# A fitted model's guesses

Formula; Symmetry; Theory; Remark; Result
cubic SnMn₂Te₄; Fd3̄m, no. 227; ML-r2SCAN+rVV10; -; Young's modulus (Y) 39.1 GPa
orthorhombic AuGe₃; Pmmn, no. 59; ML-r2SCAN+rVV10; -; vF,rms 9.2 ×10⁵ m/s
trigonal Sr₃CoRu₂O₉; P3̄m1, no. 164; ML-r2SCAN shifted to the HSE06 gap; -; long-wavelength refractive-index anisotropy 0.0159
orthorhombic Mg₄V₅Ga₁₅Pd₈; Imm2, no. 44; ML-r²SCAN; -; absolute value of the spin polarization at EF 0.7 %
Cs3KCd2Hg2; Pm; ML-r2SCAN shifted to the HSE06 gap; -; birefringence at 589 nm 0.83
hexagonal CeAmMgH₂Cl₆; P6̄m2, no. 187; ML-r2SCAN+rVV10 shifted to the HSE06 gap; -; direct optical absorption onset E_onset at 1 μm⁻¹ 3.60 eV
monoclinic Sr₈Co₂In; C2/m, no. 12; ML-r²SCAN; -; vF,rms 2.34 ×10⁵ m/s
LaRh12Be6; R-3m; ML-r²SCAN; -; Debye temp. 400 K
rhombohedral RbFe₃(SO₄)₂(OH)₆; R3̄m, no. 166; ML-r2SCAN+U; -; frequency of the highest longitudinal optical (LO) mode at the Γ point 3749 cm⁻¹
Ru(0001) on CeO2(110) (fluorite structure); -; ML-r2SCAN+rVV10; this method failed a lab check; wetting angle θ 116 °
monoclinic ScPdTe₂O₈; P2/c, no. 13; ML-r²SCAN; -; ionic dielectric constant 9.6
TaAsF10; P-1; ML-r2SCAN+rVV10; -; CB1–CB2 separation 0.06 eV
monoclinic NpTlAsPO₈; P2/m, no. 10; ML-r²SCAN; -; energy separation to the next conduction band of the same spin 0.02 eV
orthorhombic Ti₃MoSiB₇; Cmcm, no. 63; ML-r²SCAN; -; estimated band-gap energy (incl. SOC) 0.01 eV
monoclinic CuMg₂Nb₂O₈; C2/c, no. 15; ML-r²SCAN; -; lowest energy among non-FM spin configurations, referenced to FM -2 meV per magnetic atom
monoclinic La₂RhGa₂; C2/m, no. 12; ML-r²SCAN; -; interband contribution to ε2 at 1.5 eV 23.2
YIrRh; Pnma; ML-r²SCAN; -; interband contribution to ε2 at 0.75 eV 61
Rb2(WO2)Cl; Amm2; ML-HSE06+D3; -; mass density 5.12 g/cc
C12H24Br2CaN6O7; C2; ML-r2SCAN+rVV10 and r2SCAN; -; sum of IR intensities 24494 km/mol
hexagonal HfMn₂; P6₃22, no. 182; ML-r²SCAN; -; lowest energy among non-FM spin configurations, referenced to FM -141 meV per magnetic atom
hexagonal La₆PdSb₂; P6̄2m, no. 189; ML-r2SCAN+rVV10; -; electronic DOS at the Fermi energy 0.79 per eV per atom
C10H18CaBr2N2O4; P21/c; ML-r2SCAN+rVV10; -; CB1–CB2 separation 0.01 eV
monoclinic BaSe₂ (barium diselenide); C2/c, no. 15; ML-r2SCAN+rVV10 shifted to the HSE06 gap; -; absorption coefficient at 589 nm from direct transitions 8.5 per μm
monoclinic Ra₂Ta₂O₇; C2/m, no. 12; ML-r²SCAN; -; hydrostatic pressure coefficient of the energy gap 39 meV/GPa